# ML estimates for possibly hypothetical materials

We ran ML-DFT-r2SCAN on an isolated Mn impurity in delta-elemental chromium and found that its solution enthalpy referenced to the pure solute element is 0.53 eV.

When an isolated Co impurity in Bi (elemental bismuth) (R-3m) is calculated with ML-r²SCAN+rVV10, the solution enthalpy referenced to the pure solute element is 2.28 eV.

We ran ML-DFT-r2SCAN on an isolated Se impurity in β-wolfram and found that its solution enthalpy referenced to the pure solute element is 2.69 eV.

We ran ML-DFT-r2SCAN on an isolated Bi impurity in Sn (elemental tin) (Fd-3m) and found that its solution enthalpy referenced to the pure solute element is 0.41 eV.